Estimates, from a fitted model

# ML-estimated surface electron affinity [electronvolts]; ML-estimated rigidity [GPa]
C7 Ir1 Li3 N8 Rb2: 1.32 10
iron(III) selenide: 4.33 18
Zn0.96Mg0.04Se: 4.24 28
Br4 C6 Co1 Hg4 N6 Se6: 3.80 7.4
Zr0.2325P0.6975Se2: 4.08 9
Li1.88K0.12Te: 1.92 18
P2 Te3: 4.46 17
Pd0.8Rh0.2S1.95: 4.77 30
Ni0.7Co0.3S1.96: 4.35 54
O12 Sm7: 1.52 58
B2 N8 Y2 Zr3: 2.82 90
Zn1.24Sn0.76N2: 4.22 73
H6PtCNF3: 3.36 9
Ti0.2814Rh0.3886Se2: 4.56 25
Ir1 S6 Si1 Tl1 Zr1: 3.93 22
Cs3Al2I6Br3: 2.12 4.5
Fe1 O5 Pb1 S1: 2.86 28
EuBr3: 5.03 11
yttrium(III) selenide: 3.37 26
Zn1.5Sn0.5N2: 4.33 71
Cs2AgBiBr5.75I0.25: 3.75 9
Sn0.8Zr0.2Se2: 5.01 19
Ca6 Ga1 In4 P9: 3.20 33
Ba1 Ge5 K2 Se7 Te1: 3.15 12
scandium bromide: 3.78 10
BeHg4Te5: 4.40 17
Cd0.6Mg0.4O: 3.98 64
Ge4 O13 Sr5: 2.46 62
Ba1 Cs2 Si1 Te4 (space group P3_1, no. 144): 2.22 7.1